Surrogate-model predictions

Crystal & Space group & Case & Theory & Remark & Result \\
\hline
HfO4Zr & Pc & Y(Zr)–Na(Hf) complex, long-range-ordered alloy & ML-DFT-HSE06 & shallow levels aren't counted & (+/0) charge transition level above the VBM 0.56 eV \\
zircon (O4SiZr) & - & Hf(Si)–Ga(Si) complex & ML-predicted DFT-HSE06 & shallow levels aren't counted & (0/-) charge transition level above the VBM 0.8 eV \\